Calculated results with some random noise added

4H-SiC (space group P63mc), Cl on C's site next to P on C's site by approximate HSE06 => binding energy of the pair in charge state 0 0.62 eV
monoclinic ZrO2, Ca_Zr-Nb_Zr pair by approximate HSE06 => binding energy for Ca_Zr(-2) + Nb_Zr(-1) → Ca_Zr–Nb_Zr(-3) -0.31 eV
monoclinic HfO2 (space group P21/c), 1NN complex of one In atom in place of a host Hf atom with substitutional Ba on the Hf site by approximate HSE06 (remark: the host may rearrange around Ba_Hf–In_Hf(0); the host may rearrange around Ba_Hf(+1); a lower state of Ba_Hf(+1) may be missing) => energy gain upon Ba_Hf(+1) + In_Hf(-1) → Ba_Hf–In_Hf(0) 0.68 eV
wurtzite GaN, Si_Ga substitutional defect immediately neighbouring the F_i defect by approximate HSE06 (remark: F_i can rearrange into a lower defect) => binding energy for Si_Ga(+1) + F_i(-1) → Si_Ga–F_i(0) 0.49 eV